Estimates for ideal, clean interfaces

ML-estimated r2SCAN+rVV10 run on orthorhombic PtSi(100) on a body-centered cubic W(100) substrate finished: work of separation = 4.8 J/m²